# Learned estimates of DFT results for real and hypothetical materials (not simulated directly)

When non-crystalline In0.12Te0.71Se0.17 is calculated with ML-r2SCAN+rVV10 (remark: a learned potential made the glass), the Young's modulus is 20.9 GPa.